Read every value below as a machine-learned estimate of what the stated method would give, not as a calculation or measurement. Some random noise has been added.

The estimated DFT-HSE06 binding energy (positive if they attract) (between neutral defects) for a pair made of a Re substitutional and interstitial Cl (Re_{Si}–Clᵢ) in diamond cubic silicon (No. 227) is 1.71 eV.
For the binding energy (positive if they attract) (between neutral defects) of the Sr-B pair (Sr(In)–B(i)) in CuAu-I ordered In0.5Ga0.5As (ordered alloy phase), estimated DFT-HSE06 yields 1.2 eV.
The estimated DFT-r2SCAN number for the segregation energy per atom (most stable interface position minus a position inside the semiconductor) of zinc on a host lattice site at an interface site in the MoNi3/Si(110) stack (remark: an idealized interface) is about -2.07 eV.
The estimated DFT-HSE06 prediction for the binding energy E_b (neutral pair from neutral constituents, energy released on pairing) of a pair made of an oxygen interstitial and an interstitial vanadium atom in anatase titanium dioxide is 3.8 eV.
We report the estimated DFT-HSE06 interstitial-to-cluster binding energy for an extra nickel atom between lattice sites added to a monovacancy with four Ga substituted in its first shell in diamond cubic Si (Fd-3m) (remark: all defects neutral) as 1.8 eV.
Going by estimated DFT-HSE06, the binding energy of the complex (> 0 is attractive) for neutral defects for a vacancy of Sn next to Re on Sn's site in rutile SnO2 (P42/mnm) should be 3.5 eV.
For the total vacancy-dopant binding energy of a dopant-vacancy complex of composition BAl3V in elemental silicon-I (remark: all defects neutral), estimated DFT-HSE06 yields 3.97 eV.
Method: estimated DFT-HSE06; property: binding energy Eb (> 0 is attractive) for neutral pair from neutral constituents; structure: Hf replacing Cu complexed with an interstitial Pd atom in copper oxide (Cu2O) (Pn-3m, #224); value: 2.6 eV.
Estimated DFT-r2SCAN puts the work of separation (relaxed, with the impurity staying on whichever surface gives the lower energy) for Mo(110) bonded to Ni2Si(100) with magnesium at an areal density of 12.9 nm^-2 in between (remark: not checked against measurements) at about 2.70 J/m².
When the S–Cr complex (S<sub>i</sub>–Cr<sub>Zn</sub>) in wurtzite ZnO (P6<sub>3</sub>mc, hexagonal) is treated with estimated DFT-HSE06, the binding energy (neutral defects, isolated defects minus complex) is 2.45 eV.
The estimated DFT-HSE06 functional places the pair binding energy (neutral pair from neutral constituents, positive if bound) for the complex formed by a Mn substitutional on Ge and a Cd substitutional on Ge (MnGe–CdGe) in zincblende SiGe (ordered alloy) at about 0.8 eV.
The binding energy (positive means attraction) for neutral defects obtained with estimated DFT-HSE06 for an antimony-on-oxygen substitution next to boron in an interstitial position (Sb_O–B_i) in anatase TiO2 is 0.9 eV.
